# ML estimates for possibly hypothetical materials (not simulated directly)

- orthorhombic Er2Mn (Pnma, No. 62), (100) face: ML-r²SCAN workfunction 2.9 eV